Estimated by a model fitted to DFT

Ti on C's site next to interstitial O in 4H-SiC (P63mc) was studied in ML-estimated HSE06 (remark: shallow levels aren't counted), where its trap level E$_{t}$ − E$_{v}$ (0/2−) equals 2.51 eV.